Estimated by a model fitted to DFT

[estimated HSE06] Si, Cl interstitial defect paired with a C interstitial defect: binding energy (positive if they attract) (Fermi level at the valence band's top) = 1.27 eV
[ML-estimated HSE06] AlN, Ta on the Al site paired with Ga on the N site: binding energy (positive if they attract) (between neutral defects) = 3.62 eV
[ML-HSE06] OZn, F interstitial defect paired with P on the Zn site: binding energy (positive if they attract) (P_Zn(+3) + F_i(-1) → P_Zn–F_i(+2)) = 1.65 eV
[ML-estimated HSE06] bixbyite In₂O₃ [Ia3̄], F interstitial defect paired with Cd on the In site: binding energy (positive if they attract) (between neutral defects) = 0.45 eV
[estimated HSE06] cubic O₃Sc₂ [Ia3̄], Mn interstitial defect paired with Zr on the Sc site: binding energy (positive if they attract) (Zr_Sc(+1) + Mn_i(+2) → Zr_Sc–Mn_i(+3)) = -0.47 eV
[ML-estimated HSE06] CuAu-I ordered As₂GaIn, K on the In site paired with Hf on the In site, ordered alloy structure: binding energy (positive if they attract) (between neutral defects) = 0.85 eV
[estimated HSE06] AsGa, Si on the Ga site paired with Na on the Ga site: binding energy (positive if they attract) (Na_Ga(-2) + Si_Ga(+1) → Na_Ga–Si_Ga(-1)) = 0.69 eV
[ML-estimated HSE06] α-quartz SiO2 [P3221], P on O's site next to a vacancy of Si: binding energy (positive if they attract) (P_O(-1) + v_Si(0) → P_O–v_Si(-1)) = 7.56 eV
[ML-predicted HSE06] monoclinic HfO₂, O antisite on the Hf site paired with Al on the Hf site: binding energy (positive if they attract) (between neutral defects) = 1.46 eV
[surrogate HSE06] zinc-blende CdTe [F-43m], Be on Cd's site next to interstitial vanadium (V, which isn't a vacancy): binding energy (positive if they attract) (between neutral defects) = 0.15 eV
[ML-predicted HSE06] corundum (Al₂O₃), Sc on the Al site paired with Fe on the Al site: binding energy (positive if they attract) (Fe_Al(0) + Sc_Al(0) → Fe_Al–Sc_Al(0)) = 0.14 eV
[ML-estimated HSE06] GaInO₄Zn [P2/m], O self-interstitial paired with Ca on the In site, ordered alloy structure: binding energy (positive if they attract) (between neutral defects) = 1.26 eV
[ML-predicted HSE06] 2H-WS2 [P63/mmc], Ca on W's site next to O on S's site: binding energy (positive if they attract) (between neutral defects) = 1.06 eV
[ML-HSE06] InP, P self-interstitial paired with S on the P site: binding energy (positive if they attract) (Fermi level at the valence band's top) = -0.96 eV
[ML-HSE06] 2H-MoS2 [P63/mmc], Se on S's site next to interstitial O: binding energy (positive if they attract) (between neutral defects) = -0.07 eV
[ML-HSE06] MgO, Zr on the Mg site paired with Li on the Mg site: binding energy (positive if they attract) (Li_Mg(-1) + Zr_Mg(0) → Li_Mg–Zr_Mg(-1)) = 0.17 eV
[ML-predicted HSE06] monoclinic ZrO2 [P21/c], Ba on Zr's site next to Y on Zr's site: binding energy (positive if they attract) (between neutral defects) = 0.66 eV
[ML-estimated HSE06] C [Fd-3m], N on C's site next to interstitial N: binding energy (positive if they attract) (Fermi level at mid-gap) = 3.45 eV
[ML-HSE06] rutile GeO2 [P42/mnm], Sc on Ge's site next to a vacancy of O: binding energy (positive if they attract) (Sc_Ge(-1) + v_O(+2) → Sc_Ge–v_O(+1)) = 1.13 eV
[estimated HSE06] cubic O₃Y₂, Ge on the Y site paired with As on the Y site: binding energy (positive if they attract) (between neutral defects) = 0.97 eV
[surrogate HSE06] cubic BAs [F-43m], Al on B's site next to a vacancy of B: binding energy (positive if they attract) (Al_B(0) + v_B(-3) → Al_B–v_B(-3)) = 0.44 eV
[ML-estimated HSE06] beta-Ga₂O₃ [C2/m], N interstitial defect paired with As on the Ga site: binding energy (positive if they attract) (As_Ga(0) + N_i(-1) → As_Ga–N_i(-1)) = 0.61 eV
[ML-estimated HSE06] h-BN [P6₃/mmc], W on the B site paired with Ta on the B site: binding energy (positive if they attract) (between neutral defects) = 1.53 eV
[surrogate HSE06] O₄SiZr [I4₁/amd], N on the O site paired with C on the O site: binding energy (positive if they attract) (C_O(+2) + N_O(0) → C_O–N_O(+2)) = 3.65 eV
[ML-estimated HSE06] AlAs, Al vacancy paired with Ta on the Al site: binding energy (positive if they attract) (between neutral defects) = 2.09 eV
[estimated HSE06] CaF₂ [Fm3̄m], Lu on the Ca site paired with Al on the Ca site: binding energy (positive if they attract) (Al_Ca(+1) + Lu_Ca(+1) → Al_Ca–Lu_Ca(+2)) = -0.15 eV
[ML-HSE06] sinoite (N₂OSi₂), P on the O site paired with Al on the Si site: binding energy (positive if they attract) (between neutral defects) = 1.27 eV
[surrogate HSE06] Ge, Cu interstitial defect paired with As at a substitutional site: binding energy (positive if they attract) (Fermi level at the conduction band's bottom) = 0.1 eV
[ML-HSE06] rhombohedral perovskite AlLaO₃, Ge on the Al site paired with Cu on the Al site: binding energy (positive if they attract) (Cu_Al(-2) + Ge_Al(+1) → Cu_Al–Ge_Al(-1)) = 0.39 eV
[ML-estimated HSE06] tetragonal O₃SrTi, Zr on the Ti site paired with In on the Sr site: binding energy (positive if they attract) (In_Sr(+1) + Zr_Ti(0) → In_Sr–Zr_Ti(+1)) = -0.07 eV
[ML-predicted HSE06] zinc-blende GeSi, Co interstitial defect paired with Sn on the Ge site, ordered alloy structure: binding energy (positive if they attract) (Fermi level at the conduction band's bottom) = 0.04 eV
[estimated HSE06] 2H-Se₂W [P6₃/mmc], Se vacancy paired with Zn on the W site: binding energy (positive if they attract) (Fermi level at the conduction band's bottom) = 0.11 eV